Machine-learning estimates for possibly hypothetical materials (not calculations)

ML-r2SCAN shifted to the HSE06 gap run on cubic BaIrF₆ (barium hexafluoroiridate(IV)) (Fm3̄m) finished: energy at which direct absorption first reaches 10 per micrometre = 5.99 eV
ML-r²SCAN run on TmBi2O4Cl (P4/mmm), at 300 K finished: cutoff frequency for 50% of the phonon heat transport = 59.7 cm-1
ML-r2SCAN+rVV10 run on monoclinic PdRh₂S₄ (C2/m) finished: net magnetization = 0.000 μB per atom
ML-r2SCAN+U run on trigonal AtO₆RaSe (P312) finished: electron eff. mass (ab plane) = 1.68 m_e